| Compound | Space group | Case | Method | Remark | Result |
|---|---|---|---|---|---|
| Cmcm CaPtO3(010) on C2/c MgGeO3(11-1) | - | - | ML-r²SCAN+rVV10 | - | interface dipole -1.35 eV |
| SrZn4O5 | P3m1 | - | ML-r²SCAN | - | maximum thickness-mode electromechanical coupling coefficient k_t² 7.84 % |
| SnZn2SiP4 | I-4, #82 | silicon vacancy (V_{Si}), at the allowed chemical potentials that minimize its formation energy | ML-r²SCAN with HSE06 band edges | further charges may be stable | formation energy at the VBM for charge state -1 3.52 eV |
| YNi2 (111)/BaCu2S2 (001) | - | - | ML-r²SCAN+rVV10 with HSE06 band edges | this method failed a lab check | Φ_Bp 1.05 eV |
| Ir2Rh | Pnma, #62 | - | ML-r²SCAN | - | Fermi-level density of states g(E_F) in the presence of SOC 1.04 per eV per atom |
| Sc4Y8CaRa3Se16 | P2/m, #10 | - | ML-r²SCAN+rVV10 | - | imaginary dielectric function ε_2 (interband only) at 0.5 eV 28.9 |
| Ir3Ni4FeIn3Y5 | F-43m, #216 | - | ML-r²SCAN | - | reflectance trough wavelength 477 nm |
| amorphous P51Sb39Ge10 | - | - | ML-r²SCAN+rVV10 | a learned potential made the glass | average number of nearest neighbors per atom 3.1 |